Learned estimates of DFT results for real and hypothetical materials.

Calculations on 4H-SiC covered by Al₀.₈Sm₀.₂O₁.₅ with ML-r²SCAN with hybrid band edges (remark: a learned potential made the glass; this method failed a lab check; 4f levels left out) yield an electron barrier of 0.93 eV.